Estimated by a model fitted to DFT

* hexagonal CaAgP(10-10) on top of cubic hafnium oxide (111): estimated r2SCAN+rVV10 interface separation energy 1.04 J m-2
* cobalt(0001)/TiSi-terminated Mn5Si3-structured pentatitanium trisilicide (0001) interface: estimated r2SCAN+rVV10 (remark: this method has passed no lab check, and failed one on pairs that react) work of interfacial separation per unit area 4.11 J m-2
* cubic YbHg(100) on top of NiAs-type rhodium monotelluride (10-11): estimated r2SCAN+rVV10 interface separation energy 2.64 J m-2
* rhombohedral Pt2Te3(0001) on top of AlB2-type yttrium disilicide (11-20): estimated r2SCAN+rVV10 interface separation energy 0.74 J m-2
* Pnma Sb2S3(100) on C2/m BaBiO3(111): estimated r2SCAN+rVV10 interface separation energy 0.56 J m-2
* cubic nickel monoaluminide (110) on top of rhombohedral nickel(II) sulfide (02-21): estimated r2SCAN+rVV10 interface separation energy 1.81 J m-2
* hexagonal tantalum diboride (10-11) on top of cubic cobalt disilicide (110): estimated r2SCAN+rVV10 interface separation energy 3.2 J m-2
* La(001) on B-ended NbB2(0001) (aluminium diboride structure): estimated r2SCAN+rVV10 (remark: this method has passed no lab check, and failed one on pairs that react) work of interfacial separation per unit area 3.96 J m-2
* rhombohedral RbLaO2(0001) on top of hexagonal silicon nitride (0001): estimated r2SCAN+rVV10 interface separation energy 0.93 J m-2
* orthorhombic lanthanum chromite (100) on top of tetragonal InGaP2(112) [zincblende (110)]: estimated r2SCAN+rVV10 interface separation energy 1.67 J m-2
* Im-3m Cr(110) on Cmc21 Si2N2O(110): estimated r2SCAN+rVV10 (remark: this method failed a lab check: work of separation) interface separation energy 2.39 J m-2
* β′-NbRu(110) on top of β-MoTe2(001): estimated r2SCAN+rVV10 interface separation energy 1.94 J m-2